formula, symmetry, functional, remark, result
monoclinic Sr₂Ir₂AlMn₃, Cm, ML-r2SCAN, -, average sound velocity 2.30 km s⁻¹
orthorhombic YGaSi₇Se, Pbam, ML-r2SCAN, -, maximum plasma frequency 1.93 eV
orthorhombic NiPt₆Nb, Fmmm, ML-r2SCAN, -, current spin polarization 6 %
orthorhombic Al₂As₄Se₆S, Pbam, ML-r²SCAN and r²SCAN+rVV10, -, highest polar LO phonon frequency 410 cm-1
cubic Al₂Ga₂NiTe₄, Fm-3m, ML-r2SCAN, -, vibrational contribution to the free energy at 1000 K -468 meV per atom
TlErS₂ (0001) [R-3m] on ZnS (110) [F-43m], -, ML-r²SCAN+rVV10 with HSE06 band edges, 4f levels left out, CBO (TlErS₂ relative to ZnS) 0.78 eV
rhombohedral thallium(III) selenide (Tl₂Se₃), R-3m, ML-r²SCAN+rVV10, -, average volume per atom 27.0 Å³ per atom
CsGaP, C2/m, ML-r2SCAN, -, average phonon frequency ⟨ω⟩ 151 cm-1